About these data: all values are estimated by a machine-learned model of the named method and are neither calculated nor measured. Some random noise has been added.

The surrogate r2SCAN+rVV10 work of separation (relaxed separated slabs minus the joined interface, per unit area, with the impurity on its preferred side) for the Mo(110)/SrO-ended cubic perovskite-type SrTiO3(001) interface with 6.6 atoms of B per square nanometre (remark: this method failed a lab check: a work of adhesion's change between two substrates) is 1.8 J/m2.
The interfacial segregation energy obtained with surrogate r2SCAN for the HfGe/Si(111) heterointerface hosting an interstitial Mo atom (remark: an idealized interface) is -3.2 eV.
The surrogate HSE06 value of the pair binding energy for substitutional Li and S at a site normally held by Si side by side in silicon (remark: all defects neutral) is 3.34 eV.
Density functional theory with surrogate r2SCAN puts the segregation energy (energy change on moving the dopant from inside the semiconductor to its most stable interface site) for S substituting for Si at the interface between PtSn4 and SiGe(110) (remark: an idealized interface) at -2.3 eV.
[surrogate HSE06] The defect-pair binding energy (all species neutral, positive for attraction) for Sb substituting for F in the first coordination shell of the Nb_Ca substitutional defect in fluorite CaF2 is about 5.3 eV.
Question: For IrO2 on Si(110) with Te occupying one Si site at the interface (remark: an idealized interface), what is the segregation energy (final minus initial energy as the dopant leaves the semiconductor interior for the best interface site) in surrogate r2SCAN? Answer: -4.1 eV.
Within the surrogate HSE06 approximation, the pair dissociation energy (energy needed to split the neutral pair into isolated neutral defects) for a complex of an interstitial Fe atom and one vanadium atom in an interstitial position at nearest-neighbour separation in AlN takes the value 1.29 eV.
The neutral-state binding energy that surrogate HSE06 assigns to the 1NN complex of a single Bi atom replacing Cd with the Co interstitial in zinc-blende CdTe is about 1.43 eV.
The surrogate HSE06 pair binding energy (neutral charge states, negative if unbound) for the In-on-Ge substitution with Zr on the Ge sublattice as its nearest neighbour in SiGe, ordered as zinc blende (the real alloy is random) is 0.2 eV.
The surrogate r2SCAN+rVV10 number for the relaxed work of adhesion of an overlayer of Ni(111) on N-ended Ta2N(-12-11) (ε-Fe2N structure) with F at 1/4 monolayer coverage at the buried interface (remark: this method has passed no lab check, and failed one on pairs that react) is 1.81 J/m².
With surrogate r2SCAN, the dopant segregation energy (positive if the dopant prefers the semiconductor interior to every interface site) for W at an interstitial site at the buried interface of ReSi-covered Si(111) (remark: an idealized interface) is -1.92 eV.
Surrogate HSE06 puts the defect-pair binding energy (all species neutral, positive for attraction) for W at a site normally held by Ti and one Au atom in place of a host Sr atom in adjacent positions in the SrTiO3 (I4/mcm) lattice at about 0.7 eV.
Here the best-site segregation energy for one Na atom in an interstitial position placed at the V3B2 (relaxed from COD 1510850)-on-Si(111) interface (remark: an idealized interface) is given by surrogate r2SCAN as -1.7 eV.
For a complex of the Pd_Ge substitutional defect and an extra Ta atom between lattice sites at nearest-neighbour separation in Ge, surrogate HSE06 gives the neutral-state binding energy as about 2.1 eV.
Going by surrogate HSE06, the cumulative binding energy for a vacancy decorated with three Sn and one S on adjacent substitutional sites in Ge (remark: all defects neutral) should be 3.84 eV.
Note that the surrogate r2SCAN segregation energy (dopant energy at the best interface site minus that inside the semiconductor) for the ScGe/SiGe(110) interface with Cl at an interstitial site (remark: an idealized interface) is -1.88 eV.
We consider a vacant Ti site next to substitutional N on the O site in rutile TiO2, for which the surrogate HSE06 neutral-pair binding energy is 2.9 eV.
In this work, the neutral-pair binding energy (positive when the pair is more stable than its separate neutral parts) for the Zn_Ge substitutional defect and the Zr_i defect in adjacent positions in the SiGe, ordered as zinc blende (the real alloy is random) lattice at the surrogate HSE06 level is 2.0 eV.
